These calculated values have been blurred a little, so none is exact

approximate HSE06 run on C in Fd-3m, single As atom replacing C and substitutional O on the C site side by side (remark: As_C–O_C(0) has rearranged away from the named sites) finished: energy released by the reaction As_C(+1) + O_C(-1) → As_C–O_C(0) = 3.65 eV
approximate HSE06 run on silicon, Si_i defect adjacent to the Zn-on-Si substitution (remark: Zn_Si–Si_i(0) has rearranged away from the named sites) finished: charge-conserving binding energy for Zn_Si(-2) + Si_i(+2) → Zn_Si–Si_i(0) = 3.94 eV